Neural-network predictions for known or invented materials (not first-principles results):

compound; symmetry; system; method; remark; (0/−1) defect level above the top of the valence band [eV]
CaCdSe₂; I-42d, #122; Sb_Se; ML-r2SCAN+rVV10 with HSE06 band edges; further charges may be stable; 1.5
strontium hydroxide bromide; Pnma, #62; V_H; ML-r2SCAN with HSE06 band edges; further charges may be stable; 2.2
LiGeBS₄; I-4, #82; Li_Ge; ML-r2SCAN+rVV10 with HSE06 band edges; further charges may be stable; 1.5
CaAgScS₃; P2₁/m, #11; Li_Ca; ML-r2SCAN with HSE06 band edges; further charges may be stable; 0.0
AgCuAl₂S₄; I-42m, #121; N_S; ML-r2SCAN with HSE06 band edges; further charges may be stable; 0.9
LiAg₇Al₈O₁₆; P1, #1; Mg_Ag; ML-HSE06 hybrid DFT; further charges may be stable; 2.9
indium titanate; Pnma, #62; Al_Ti; ML-r2SCAN with HSE06 band edges; further charges may be stable; 1.2
Ba2GaNbO6; C2/m; Rb on Ba's site; ML-DD-RSH-CAM; further charges may be stable; 1.3
HfP₂S₆; Fdd2, #43; N_S; ML-r2SCAN+rVV10 with HSE06 band edges; further charges may be stable; 0.9
Ba₂ZrTiO₆; Fm-3m, #225; Al_Ti; ML-r2SCAN with HSE06 band edges; further charges may be stable; 0.6
calcium fluoride; Fm-3m, #225; Fᵢ; ML-HSE06 hybrid DFT; further charges may be stable; 1.9
germanium(II) oxide; P4/nmm, #129; Al_Ge; ML-HSE06 hybrid DFT; further charges may be stable; 0.5
barium germanate; Pnma, #62; Geᵢ; ML-HSE06 hybrid DFT; further charges may be stable; 4.1
BeGeAsP; Cc; Be vacancy; ML-HSE06 hybrid DFT; further charges may be stable; 0.4
FeAs₄; C222₁, #20; Ge_As; ML-HSE06 hybrid DFT; further charges may be stable; 0.4
AlIn₆As₄P₃; P-1, #2; Mg_In; ML-HSE06 hybrid DFT; further charges may be stable; 0.0